Machine-learning estimates, not calculations

## ferroelectric orthorhombic HfO2, zirconium replacing a hafnium atom paired with a hydrogen interstitial
ML-HSE06 results
binding energy (positive if they attract) (Zr_Hf(0) + H_i(-1) → Zr_Hf–H_i(-1)): 0.11 eV